Surrogate-model predictions

When magnesium telluride (10-10) covered by MgBe2N2(0001) is calculated with ML-r²SCAN+rVV10, the work of separation is 0.38 J/m². We ran ML-r²SCAN+rVV10 on I4/mcm Fe2B(001) on Pm-3m HoMg(100) and found that its work of separation is 3.82 J/m². When sodium(110) covered by nickel subsulfide (10-11) is calculated with ML-r²SCAN+rVV10, the work of separation is 1.27 J/m². We ran ML-r²SCAN+rVV10 on Fm-3m TiC(100) on Fm-3m NdSe(100) and found that its work of separation is 1.58 J/m². We ran ML-r²SCAN+rVV10 on SrZrN2(10-14) covered by dicobalt silicide (100) (remark: this method failed a lab check: work of separation) and found that its work of separation is 3.12 J/m². We ran ML-r²SCAN+rVV10 on Pnma PtSi(101) on Pnma Pt2Ge3(001) and found that its work of separation is 2.39 J/m². When molybdenum diselenide (0001) covered by cadmium bromide (0001) [4H polytype] is calculated with ML-r²SCAN+rVV10, the work of separation is 0.24 J/m². When trititanium aluminide (0001) covered by YZn(111) is calculated with ML-r²SCAN+rVV10, the work of separation is 2.97 J/m². When cubic zinc sulfide (110) covered by platinum(100) is calculated with ML-r²SCAN+rVV10 (remark: this method failed a lab check: work of separation), the work of separation is 1.94 J/m². When rhombohedral lanthanum aluminate (0001) covered by tantalum diboride (0001) is calculated with ML-r²SCAN+rVV10 (remark: this method failed a lab check: work of separation), the work of separation is 1.25 J/m². When Fm-3m Au(100) on C2/m Ni3Sn4(20-1) is calculated with ML-r²SCAN+rVV10, the work of separation is 2.21 J/m². We ran ML-r²SCAN+rVV10 on lead telluride (110) covered by ErNiSb(110) and found that its work of separation is 1.67 J/m². When niobium diselenide (0001) covered by nickel(110) is calculated with ML-r²SCAN+rVV10, the work of separation is 1.96 J/m². When body-centered cubic tungsten(110) covered by Sc5Si3(0001) is calculated with ML-r²SCAN+rVV10, the work of separation is 4.09 J/m². We ran ML-r²SCAN+rVV10 on P63/mmc NiSb(0001) on F-43m AlP(111)A (remark: this method failed a lab check: work of separation) and found that its work of separation is 3 J/m². When AgCd2GaS4(100) covered by tantalum triselenide (10-2) is calculated with ML-r²SCAN+rVV10 (remark: this method failed a lab check: work of separation), the work of separation is 0.32 J/m². When SrMg2Sb2(0001) covered by Zr5Al3C(0001) is calculated with ML-r²SCAN+rVV10 (remark: this method failed a lab check: work of separation), the work of separation is 2.63 J/m². We ran ML-r²SCAN+rVV10 on thorium oxytelluride (001) covered by Ta2GaC(0001) (remark: this method failed a lab check: work of separation) and found that its work of separation is 1.48 J/m². We ran ML-r²SCAN+rVV10 on ditantalum boride (211) covered by gold(100) and found that its work of separation is 3.61 J/m². When dicobalt boride (110) covered by ruthenium(10-10) is calculated with ML-r²SCAN+rVV10, the work of separation is 4.98 J/m². We ran ML-r²SCAN+rVV10 on TiW(100) [bcc (100)] covered by zinc(0001) and found that its work of separation is 3.03 J/m². When LaCuO3(10-14) covered by Ta4AlC3(0001) is calculated with ML-r²SCAN+rVV10, the work of separation is 5.34 J/m². When cesium fluoride (100) covered by BaNbO3(100) is calculated with ML-r²SCAN+rVV10 (remark: this method failed a lab check: work of separation), the work of separation is 1.69 J/m². We ran ML-r²SCAN+rVV10 on I4/mmm SrGa4(112) on Fm-3m NaCl(100) (remark: this method failed a lab check: work of separation) and found that its work of separation is 0.31 J/m². When the C-terminated Ti3AlC(001)–iridium(001) interface is calculated with ML-r²SCAN+rVV10 (remark: this method has passed no lab check, and failed one on pairs that react), the work of separation is 5.27 J/m². We ran ML-r²SCAN+rVV10 on the dimolybdenum carbide (101)–CuPd(110) interface (remark: this method has passed no lab check, and failed one on pairs that react) and found that its work of separation is 3.54 J/m². We ran ML-r²SCAN+rVV10 on lanthanum dihydride (111) covered by MgCu2(110) and found that its work of separation is 1.98 J/m². We ran ML-r²SCAN+rVV10 on Imma BaAg2(112) on Pm-3m TbZn(100) and found that its work of separation is 1.89 J/m². We ran ML-r²SCAN+rVV10 on titanium ditelluride (0001) covered by dimolybdenum nitride (100) and found that its work of separation is 1.13 J/m². When zinc germanium arsenide (110) covered by strontium pyroniobate (010) is calculated with ML-r²SCAN+rVV10, the work of separation is 0.75 J/m². We ran ML-r²SCAN+rVV10 on LuMg(111) covered by aluminum(100) and found that its work of separation is 2.15 J/m². When SrSn(010) covered by zirconium monotelluride (10-11) is calculated with ML-r²SCAN+rVV10, the work of separation is 1.37 J/m².